Calculated results with some random noise added

## monoclinic HfO2 (P21/c), Zr on Hf's site next to interstitial F
approximate HSE06 hybrid DFT results
remark: Zr_Hf–F_i(+1) can rearrange into a lower defect; the host may rearrange around Zr_Hf–F_i(0); Zr_Hf–F_i can rearrange into a lower defect
(+1/0) thermodynamic transition level above the valence band edge: 0.75 eV

## 4H-SiC (P63mc), P on Si's site next to vanadium (V, which isn't a vacancy) on Si's site
approximate HSE06 hybrid DFT results
remark: at or just beyond a band edge in HSE06
(0/-1) thermodynamic transition level above the valence band edge: 3.61 eV